## CuPd4Zn2Zr [P4/mmm]
ML-r²SCAN results
estimated bandgap energy: 0.00 eV

## Ba2GdNpO6 [Fm-3m], (331) surface
ML-r²SCAN results
specific surface energy: 1.02 J/m^2

## LaRe4Ge2 [Pnnm]
ML-r2SCAN, quasi-harmonic to first order results
mean linear thermal expansion coefficient at room temperature from r2SCAN: 6.6 ppm/K

## Cd12Hg8S5Se15 [P-43m], V_Cd migration, ion charge: 2, path: the easiest
ML-HSE06 on a learned potential's paths results
migration energy: 0.88 eV

## ZrNi on InAlAs2(001)
ML-r2SCAN with HSE06 band edges results
remark: this method failed a lab check
barrier height Φ_Bn: 0.44 eV

## Hf in the Cu matrix (T = 500 K)
ML-r²SCAN results
grain boundary segregation free energy: -0.86 eV

## Ga4NSb3 [P-43m]
ML-r²SCAN results
compression modulus: 65 GPa

## Al7BeGaSe10 [I-42m]
ML-HSE06 results
estimated bandgap energy: 1.98 eV

## I4/mmm MoSi2 (101)/I4/mmm Rb2CaH4 (001)
ML-r2SCAN+rVV10 results
remark: this method failed a lab check
interface separation energy: 0.53 J/m^2

## a-Zr16.7Hf11.2La8.3O54.9N8.9
ML-r2SCAN+rVV10 results
remark: a learned potential made the glass
E_form: -3.41 eV/atom

## Fm-3m MgS (100) on top of P41212 SiO2 (101)
ML-r2SCAN+rVV10 with HSE06 band edges results
VBM of MgS relative to SiO2: 2.34 eV

## AgCuLi2O2 [I4mm]
ML-r²SCAN results
remark: without LO-TO splitting
highest optical phonon frequency at Γ: 673 cm^-1